1. monoclinic lanthanum hypophosphite (C2/m, no. 12), (111) face, from the bulk band edges: ML-DFT-HSE06 ionisation energy 7.8 eV
2. stack of two Pd2InS3 monolayers: ML-r2SCAN+rVV10 (remark: this method failed a lab check) interlayer separation energy 0.52 J/m^2
3. tetragonal PaPt5P (protactinium platinum phosphide) (P4/mmm, no. 123), (001) face: ML-DFT-r2SCAN electron work function 5.5 eV
4. cubic Ba6ZrO8 (barium zirconium oxide) (Fm-3m, no. 225), substitutional Ga on the Zr site: ML-r2SCAN with HSE06 band edges (remark: further charges may be stable) E(1+/0) - E_VBM 1.0 eV
5. rhombohedral Pa2O4S (R-3m, no. 166): ML-DFT-r2SCAN hole effective mass 1.0 m₀
6. Ti2AlC/β-Ga2O3 (100) Schottky contact: ML-r2SCAN with HSE06 band edges (remark: this method failed a lab check) ΦBn 0.0 eV
7. orthorhombic Fe2Co5Si (iron cobalt silicide) (Pbam, no. 55), (201) face: ML-DFT-r2SCAN surface energy γ 2.3 J/m^2
8. tetragonal IrO2 (100) on top of trigonal SrMg2Bi2 (0001): ML-r2SCAN+rVV10 (remark: this method failed a lab check) work of interfacial separation 2.3 J/m^2
9. interface of In0.5Ga0.5As0.9375P0.0625 with InxGa1−xAs (x = 0.3125), coherently strained to (001)-oriented InAs: ML-HSE06 + SOC (remark: this method failed a lab check) valence band offset ΔEv (positive if lower in In0.3125Ga0.6875As) -0.1 eV
10. LiMg2GaTe4 (Pmn21): ML-DFT-HSE06 predicted band-gap energy 2.7 eV
11. WGe2 on CdZnTe2(110): ML-DFT-r2SCAN interfacial energy γ 1.3 J/m^2
12. Zr4TlSe2 (Fm-3m): ML-r2SCAN, quasi-harmonic to first order αV/3 at room temperature (r2SCAN) 10 ppm/°C